# A fitted model's guesses

ML-r²SCAN+rVV10 with HSE06 band edges run on α-GaGeTe(0001)/orthorhombic neodymium gallate (110) heterojunction (remark: 4f levels left out) finished: valence band discontinuity ΔEv (positive if higher in the film) = 2.78 eV
ML-r²SCAN+rVV10 with HSE06 band edges run on rhombohedral cadmium chloride (0001)/cubic SiGe(110) heterojunction, coincidence cell 2 finished: valence band discontinuity ΔEv (positive if higher in the film) = -3.78 eV
ML-r²SCAN+rVV10 with HSE06 band edges run on Fm-3m NaBr(110) on Pmc21 InGaN2(100) [wurtzite (11-20)], fit 2 finished: valence band discontinuity ΔEv (positive if higher in the film) = -2.00 eV
ML-r²SCAN+rVV10 with HSE06 band edges run on rhombohedral RbTbS2(10-14)/silica(101) [P4_12_12] heterojunction (remark: 4f levels left out) finished: valence band discontinuity ΔEv (positive if higher in the film) = 3.05 eV
ML-r²SCAN+rVV10 with HSE06 band edges run on rhombohedral sodium nitrate (10-14)/titanium dioxide (101) [P4_2/mnm] heterojunction finished: valence band discontinuity ΔEv (positive if higher in the film) = -1.51 eV
ML-r²SCAN+rVV10 with HSE06 band edges run on rhombohedral RbYS2(11-20)/orthorhombic molybdenum trioxide (100) heterojunction finished: valence band discontinuity ΔEv (positive if higher in the film) = 2.64 eV
ML-r²SCAN+rVV10 with HSE06 band edges run on C2/m Ga2O3(100) on R-3m YOF(0001) finished: valence band discontinuity ΔEv (positive if higher in the film) = -0.24 eV
ML-r²SCAN+rVV10 with HSE06 band edges run on orthorhombic cesium peroxide (011)/cubic copper niobium sulfide (110) heterojunction finished: valence band discontinuity ΔEv (positive if higher in the film) = 1.09 eV
ML-r²SCAN+rVV10 with HSE06 band edges run on γ-AgI(100)/cubic strontium zirconate (100) heterojunction finished: valence band discontinuity ΔEv (positive if higher in the film) = 1.25 eV
ML-r²SCAN+rVV10 with HSE06 band edges run on Immm Sr2PdO3(001) on I4/mmm Bi2O2Se(103) finished: valence band discontinuity ΔEv (positive if higher in the film) = -0.07 eV
ML-r²SCAN+rVV10 with HSE06 band edges run on cubic lithium chloride (100)/tetragonal germanium dioxide (110) heterojunction finished: valence band discontinuity ΔEv (positive if higher in the film) = 0.95 eV
ML-r²SCAN+rVV10 with HSE06 band edges run on P21/c La2SiO5(010) on P-3m1 La2O2S(01-11) finished: valence band discontinuity ΔEv (positive if higher in the film) = -1.23 eV
ML-r²SCAN+rVV10 with HSE06 band edges run on hexagonal silver cobalt oxide (10-12)/hexagonal molybdenum ditelluride (0001) heterojunction finished: valence band discontinuity ΔEv (positive if higher in the film) = -0.76 eV
ML-r²SCAN+rVV10 with HSE06 band edges run on tetragonal manganese dioxide (110)/tetragonal BaAu2O4(112) heterojunction finished: valence band discontinuity ΔEv (positive if higher in the film) = -0.28 eV
ML-r²SCAN+rVV10 with HSE06 band edges run on orthorhombic indium(I) bromide (010)/half-Heusler VFeSb(110) heterojunction finished: valence band discontinuity ΔEv (positive if higher in the film) = -0.18 eV
ML-r²SCAN+rVV10 with HSE06 band edges run on cubic silver bromide (100)/tetragonal Ga2AsP(001) [zincblende (100)] heterojunction finished: valence band discontinuity ΔEv (positive if higher in the film) = -0.90 eV
ML-r²SCAN+rVV10 with HSE06 band edges run on indium monoselenide (0001) [P-6m2]/orthorhombic lead zirconate (100) heterojunction finished: valence band discontinuity ΔEv (positive if higher in the film) = -0.12 eV
ML-r²SCAN+rVV10 with HSE06 band edges run on tetragonal tungsten trioxide (001)/orthorhombic strontium pyrotantalate (010) heterojunction finished: valence band discontinuity ΔEv (positive if higher in the film) = -1.48 eV
ML-r²SCAN+rVV10 with HSE06 band edges run on cubic magnesium germanide (110)/rock-salt potassium iodide (110) heterojunction finished: valence band discontinuity ΔEv (positive if higher in the film) = 3.58 eV
ML-r²SCAN+rVV10 with HSE06 band edges run on c-BN(110)/cubic SnF3(100) heterojunction finished: valence band discontinuity ΔEv (positive if higher in the film) = 0.38 eV
ML-r²SCAN+rVV10 with HSE06 band edges run on orthorhombic BaB2Se6(001)/cubic carbon(100) heterojunction finished: valence band discontinuity ΔEv (positive if higher in the film) = 0.36 eV
ML-r²SCAN+rVV10 with HSE06 band edges run on trigonal SrMg2N2(10-11)/cubic gallium antimonide (110) heterojunction finished: valence band discontinuity ΔEv (positive if higher in the film) = -0.53 eV
ML-r²SCAN+rVV10 with HSE06 band edges run on tetragonal Ba4Sb2O(101)/rhombohedral MgB9N(0001) heterojunction, coincidence cell 2 finished: valence band discontinuity ΔEv (positive if higher in the film) = 0.67 eV
ML-r²SCAN+rVV10 with HSE06 band edges run on cubic germanium(100)/paraelectric barium aluminate (0001) heterojunction finished: valence band discontinuity ΔEv (positive if higher in the film) = 4.05 eV